Neural-network predictions for known or invented materials (not first-principles results)

ML-r²SCAN+rVV10 with HSE06 band edges gives the Pm-3n Nb3Au (111)/P-4m2 InGaP2 (100) [zincblende (110)] interface (remark: this method failed a lab check) an electron injection barrier of 0.91 eV.

ML-r²SCAN+rVV10 with HSE06 band edges predicts that P4/mmm MnPt(110) on Cmcm InAsO4(011) (remark: this method failed a lab check) has an electron injection barrier of 0.66 eV.

ML-r2SCAN meta-GGA gives a (10-10)-oriented surface of SrGa2Al3TaO11 (space group P63mc, No. 186) a surface formation energy of 1.56 J m⁻².

ML-r2SCAN meta-GGA gives MgV2CN2 (space group P63/mmc, No. 194) a shear modulus of 182 GPa.

ML-r2SCAN meta-GGA predicts that AlFeNiW3S19 (space group P3m1) has a plasma frequency ωp of 0.72 eV.

ML-r²SCAN+rVV10 gives a neutral Te vacancy in TiTe (space group Fm-3m) (Te-rich) a defect formation enthalpy ΔHf of 3.51 eV.

ML-r2SCAN meta-GGA predicts that the (001) surface of TiAl13Ge4 (space group P-1) has an E_vac − EF of 4.30 eV.

ML-r2SCAN meta-GGA gives crystalline Mo3Pt/zirconia (remark: a learned potential made the glass; this method failed a lab check) a gate electrode EWF of 4.12 eV.

ML-r2SCAN meta-GGA predicts that radium yttrium cadmium oxide (Ra2Y2Cd2O7) (space group P3, No. 143) (remark: without LO-TO splitting) has an ω_max(Γ) of 594 1/cm.

ML-r²SCAN+rVV10 gives the TaCuTe3 bilayer (remark: this method failed a lab check) a work of separation of 0.344 J m⁻².

ML-r²SCAN+rVV10 gives glassy Zr0.31Ge0.27Se0.31S0.11 (remark: a learned potential made the glass) a modulus of elasticity in tension of 63 GPa.

ML-HSE06 hybrid DFT predicts that NaSrZn2F8 (space group I-4) has an estimated energy gap of 0.00 eV.

ML-r²SCAN+rVV10 predicts that francium rubidium antimonide (FrRbSb3) (space group Fmmm, No. 69) has a heat of formation of -0.47 eV/atom.

ML-r2SCAN meta-GGA predicts that a (001)-oriented surface of C13H17NO3 (space group P-1, No. 2) (from the bulk band edges) has an IP of 5.24 eV.

ML-HSEsol predicts that Hg4BeTe5 (space group I-4) has a static dielectric constant κ of 18.5.

ML-r²SCAN+rVV10 gives cesium sodium bismuth bromide (Cs2NaBiBr6) (space group P21/c, No. 14) a heat of formation of -1.57 eV/atom.

ML-HSE06 hybrid DFT gives copper molybdenum oxide (Cu3MoO6) (space group P-1, No. 2) an estimated energy gap of 2.99 eV.

ML-r2SCAN meta-GGA gives a (01-15)-oriented surface of cobalt nickel hydride (Co2NiH3) (space group R-3m, No. 166) a surface formation energy of 1.14 J m⁻².

ML-r2SCAN meta-GGA predicts that Zr and Si on each other's sites in zirconium nickel silicide (ZrNi2Si2) (space group Cm, No. 8) (charge: 0) has a formation energy of a close antisite pair of 3.67 eV.

ML-r²SCAN+rVV10 predicts that Fdd2 Y3Ge5 (001) on a P63/mmc boron nitride (0001) substrate (remark: this method failed a lab check) has a work of separation of 0.34 J m⁻².

ML-r²SCAN+U+rVV10 predicts that a (10-14)-oriented surface of sodium scandium oxide (NaScO2) (space group R-3m, No. 166) has an IP of 5.09 eV.

ML-r²SCAN+rVV10 predicts that KInGaB3S8 (space group P1, No. 1) has a hole effective mass of 2.76 m_0.

ML-r²SCAN+rVV10 with HSE06 band edges gives a film of osmium (0001) on potassium chloride (001) an electron injection barrier of 3.30 eV.

ML-r2SCAN meta-GGA predicts that the Au impurity in Cu at T = 650 K has a grain boundary segregation free energy of -0.33 eV.

ML-r²SCAN+U+rVV10 predicts that Cs3Li2PuMnCl10 (space group Fm-3m, No. 225) has a hole effective mass of 10.3 m_0.

ML-r2SCAN meta-GGA predicts that HfCu4Se3S2 (space group Pmn21, No. 31) has a plasma frequency ωp of 1.99 eV.

ML-r²SCAN with HSE06's shift predicts that amorphous Zr51Pb29Hf20 oxide (remark: a learned potential made the glass; this method failed a lab check) has an estimated E_Tauc of 3.72 eV.

ML-r2SCAN meta-GGA predicts that Mg3Zn2Sn7 (space group C2/c) has a shear modulus of 11.5 GPa.

ML-r²SCAN+rVV10 with HSE06 band edges gives the P-4m2 AlGaAs2 (001) [zincblende (100)]/I4/mmm iridium oxide (001) heterojunction a valence band discontinuity ΔEv (positive if higher in the film) of 0.81 eV.

ML-r2SCAN meta-GGA gives a neutral vacant O site in strontium silver molybdenum oxide (SrAg3Mo4O12) (space group C2/m, No. 12) (O-rich chemical potentials) a defect formation enthalpy ΔHf of 4.32 eV.

ML-r²SCAN+U predicts that AgNiFeTiO5 (space group Pmn21, No. 31) has an estimated energy gap of 1.58 eV.

ML-r²SCAN+rVV10 with HSE06 band edges gives the P6/mmm tantalum diboride (0001)/P-421m barium trisulfide (001) interface (remark: this method failed a lab check) an electron injection barrier of 1.02 eV.